# Predictions of a model fitted to DFT for possibly hypothetical materials

formula & space group & system & theory & remark & result \\
\hline
N$_2$TiZr & P4/mmm & - & ML-DFT (r2SCAN) & - & mean linear thermal expansion at 300 K 8 ppm/K \\
Hg0.6875Zn0.1875Cd0.125Te/Cd0.125Mg0.875Te on CdTe(110) & - & - & ML-HSE06 + SOC & this method failed a lab check & electron barrier from the first layer into the second 1.6 eV \\
Ca$_3$Zn$_2$ & P4$_2$/mnm & - & ML-DFT (r2SCAN) & - & shear modulus 14 GPa \\
Hf$_2$Au/N-terminated diamond(001) interface & - & - & ML-r2SCAN with HSE06 band edges & this method failed a lab check & electron barrier 3.5 eV \\
Ba$_2$LaO$_6$W & P2$_1$/c & - & ML-r2SCAN+U & - & predicted band gap 1.1 eV \\
AuCeZn & Pnma & (101) surface & an ML model of the study of adsorption in HSE06+D4 (starting from r2SCAN+rVV10's structures) & - & adsorption energy of CO by HSE06+D4 -1.6 eV \\
TaV5N3 & C2/m & (20-1) surface & ML-DFT (r2SCAN) & - & surface energy 2.7 J/m2 \\
Co$_3$Ge$_5$Ta$_2$ & Ibam & - & ML-DFT (r2SCAN) & - & predicted band gap 0.0 eV \\